ML estimates (not first-principles results):

Compound & Symmetry & Theory & Remark & Result \\
\hline
hexagonal La3ZrGeSe7 & P6_3, hexagonal & ML-DFT-HSE06 & - & estimated energy band gap 0.00 eV \\
amorphous Zr74Ta26 oxide & - & ML-DFT-r2SCAN & a learned potential made the glass & static k value 22.9 \\